Estimates for ideal, clean interfaces

compound; functional; remark; interface separation energy [J/m²]
Pnma Ir2Si(100) on I41/a SrWO4(001); ML-predicted r2SCAN+rVV10; this method failed a lab check: work of separation; 1
hexagonal AlN(10-10) covered by tetragonal KAlF4(001); ML-predicted r2SCAN+rVV10; -; 0.4